Estimated by a model fitted to DFT

{"compound": "orthorhombic Nb2C(011)/orthorhombic YGe3(010) interface", "method": "surrogate r2SCAN+rVV10", "work of separation [J/m²]": 3}
{"compound": "face-centered cubic Pt(111)/full-Heusler Co2MnAl(100) interface", "method": "surrogate r2SCAN+rVV10", "work of separation [J/m²]": 5.3}
{"compound": "tetragonal FePt(001)/monoclinic XeF4(10-2) interface", "method": "surrogate r2SCAN+rVV10", "remark": "this method failed a lab check: work of separation", "work of separation [J/m²]": 5.1}
{"compound": "body-centered cubic Nb(111)/cubic TaIr3(111) interface", "method": "surrogate r2SCAN+rVV10", "work of separation [J/m²]": 4.5}
{"compound": "cubic Laves phase MgCu2(111)/cubic SrTl(111) interface", "method": "surrogate r2SCAN+rVV10", "work of separation [J/m²]": 1.9}
{"compound": "tetragonal TiAl(001)/trigonal MgBr2(0001) interface", "method": "surrogate r2SCAN+rVV10", "remark": "this method failed a lab check: work of separation", "work of separation [J/m²]": 0.3}
{"compound": "R-3m Cs2O(0001) on I4/mmm Bi2O2Se(101)", "method": "surrogate r2SCAN+rVV10", "work of separation [J/m²]": 0.4}
{"compound": "Immm CsO(011) on Fm-3m CaF2(110)", "method": "surrogate r2SCAN+rVV10", "work of separation [J/m²]": 0.3}